Machine-learning estimates, not calculations

alpha-Al<sub>2</sub>O<sub>3</sub>, pair made of Ca on the Al site and Sn on the Al site; ML-estimated hybrid DFT (HSE06); binding energy of the complex (positive = bound) for E<sub>F</sub> at the CBM -0.17 eV
β-Ga<sub>2</sub>O<sub>3</sub> (space group C2/m, No. 12), pair made of Se on the O site and Si on the Ga site; estimated hybrid DFT (HSE06); binding energy of the complex (positive = bound) for neutral defects -0.31 eV
monoclinic HfO<sub>2</sub>, pair made of a Li interstitial and interstitial O; ML-estimated hybrid DFT (HSE06) (remark: shallow levels aren't counted); (2+/+) thermodynamic transition level above the valence band edge 0.6 eV
4H-SiC, pair made of Ge on the C site and vanadium on the Si site; ML-predicted hybrid DFT (HSE06); binding energy of the complex (positive = bound) for neutral defects 0.56 eV
ZrO<sub>2</sub> (space group P4<sub>2</sub>/nmc, No. 137), interstitial Sn diffusion, tetragonal, charge state +4; surrogate hybrid DFT (HSE06); migration barrier 2.59 eV
Si-I, pair made of a C interstitial and a Li interstitial; ML-predicted hybrid DFT (HSE06); binding energy of the complex (positive = bound) for E<sub>F</sub> at midgap 0.76 eV
wurtzite GaN, pair made of In on the Ga site and Ti on the Ga site; surrogate hybrid DFT (HSE06); binding energy of the complex (positive = bound) for E<sub>F</sub> at midgap 0.07 eV